Within ML-r2SCAN+rVV10, a-Ga–Si–P–Te (33 at.% Ga, 10 at.% Si, 19 at.% P and 38 at.% Te) (remark: a learned potential made the glass) is found to have a ΔE_form of -0.19 eV/atom.
amorphous Al78Mg15B7 oxide was studied in ML-r2SCAN+rVV10 (remark: a learned potential made the glass), where its ΔE_form equals -3.14 eV/atom.
Fe–Nb–P metallic glass (43 at.% Fe, 24 at.% Nb and 33 at.% P) was studied in ML-r²SCAN (remark: a learned potential made the glass), where its ΔE_form equals -0.36 eV/atom.
a-Si–Sb–Te (35 at.% Si, 21 at.% Sb and 44 at.% Te) was studied in ML-r2SCAN+rVV10 (remark: a learned potential made the glass), where its ΔE_form equals 0.07 eV/atom.
amorphous hafnium silicon zirconium oxide (Hf0.72Si0.18Zr0.1O2) was studied in ML-r2SCAN+rVV10 (remark: a learned potential made the glass), where its ΔE_form equals -3.58 eV/atom.
a-SiMgAlOx (Si:Mg:Al = 50:27:23) was studied in ML-r2SCAN+rVV10 (remark: a learned potential made the glass), where its ΔE_form equals -3.03 eV/atom.
Within ML-r2SCAN+rVV10, a-W–Si–N–H (31 at.% W, 32 at.% Si, 20 at.% N and 17 at.% H, 2.413 g/cm3) (remark: a learned potential made the glass) is found to have a ΔE_form of -0.14 eV/atom.
a-Si–As–C (30 at.% Si, 25 at.% As and 45 at.% C, 3.075 g/cm3) was studied in ML-r2SCAN+rVV10 (remark: a learned potential made the glass), where its ΔE_form equals 0.22 eV/atom.
amorphous Sc63B37 oxide was studied in ML-r2SCAN+rVV10 (remark: a learned potential made the glass), where its ΔE_form equals -3.36 eV/atom.
amorphous hafnium tellurium oxide (Hf0.51Te0.49O2) was studied in ML-r2SCAN+rVV10 (remark: a learned potential made the glass), where its ΔE_form equals -2.43 eV/atom.
a-Ge–Si–Se (5 at.% Ge, 3 at.% Si and 92 at.% Se) was studied in ML-r2SCAN+rVV10 (remark: a learned potential made the glass), where its ΔE_form equals 0.01 eV/atom.
Within ML-r2SCAN+rVV10, a-Al-Pb-Ba-O-N (cation ratio Al:Pb:Ba = 61:26:13, N/(N+O) = 0.5) (remark: a learned potential made the glass) is found to have a ΔE_form of -1.91 eV/atom.
Within ML-r2SCAN+rVV10, a-Sn–Ge–S (24 at.% Sn, 39 at.% Ge and 37 at.% S) (remark: a learned potential made the glass) is found to have a ΔE_form of -0.13 eV/atom.
a-SiAlZrOx (Si:Al:Zr = 52:26:22) was studied in ML-r2SCAN+rVV10 (remark: a learned potential made the glass), where its ΔE_form equals -3.15 eV/atom.
Within ML-r2SCAN+rVV10, amorphous Ni46Ge54 at 2.144 g/cm³ (remark: a learned potential made the glass) is found to have a ΔE_form of -0.02 eV/atom.
Within ML-r2SCAN+rVV10, a-GaBiWOx (Ga:Bi:W = 55:28:17) (remark: a learned potential made the glass) is found to have a ΔE_form of -1.89 eV/atom.
Within ML-r2SCAN+rVV10, a-Ge–Sb–Te (32 at.% Ge, 13 at.% Sb and 55 at.% Te) (remark: a learned potential made the glass) is found to have a ΔE_form of 0.05 eV/atom.
amorphous S85Ta15 oxynitride with 27% N was studied in ML-r2SCAN+rVV10 (remark: a learned potential made the glass), where its ΔE_form equals -1.55 eV/atom.
Within ML-r2SCAN+rVV10, a-Hf-Al-O-N (cation ratio Hf:Al = 61:39, N/(N+O) = 0.26) (remark: a learned potential made the glass) is found to have a ΔE_form of -2.98 eV/atom.
a-LaTiZrYOx (La:Ti:Zr:Y = 46:35:16:3) was studied in ML-r2SCAN+rVV10 (remark: a learned potential made the glass), where its ΔE_form equals -3.65 eV/atom.
amorphous C88H5La7 at 2.959 g/cm³ was studied in ML-r2SCAN+rVV10 (remark: a learned potential made the glass), where its ΔE_form equals 0.47 eV/atom.
Within ML-r2SCAN+rVV10, amorphous Se74La22P4 oxide (remark: a learned potential made the glass) is found to have a ΔE_form of -1.71 eV/atom.
Co–Ta–Si metallic glass (78 at.% Co, 15 at.% Ta and 7 at.% Si) was studied in ML-r²SCAN (remark: a learned potential made the glass), where its ΔE_form equals 0.01 eV/atom.
a-Al-Y-Hf-Si-O-N (cation ratio Al:Y:Hf:Si = 38:27:19:16, N/(N+O) = 0.14) was studied in ML-r2SCAN+rVV10 (remark: a learned potential made the glass), where its ΔE_form equals -3.17 eV/atom.